Surrogate-model predictions for real and hypothetical materials (not calculations).

Bi₂CsCl₇ [P1̄], (0 1 1)-oriented surface, from the bulk band edges by ML-HSE06 -> ionization potential 7.8 eV
Al₂Sn₂SiO₇ [P2₁], (0 0 1)-oriented surface, from the bulk band edges by ML-HSE06 -> ionization potential 6.2 eV